# Machine-learning estimates for materials that may not exist

We ran ML-r2SCAN with HSE06's shift on amorphous Al65N25Sc10 oxynitride with 14% N (remark: a learned potential made the glass; this method failed a lab check) and found that its predicted optical band gap (Tauc) is 4.5 eV.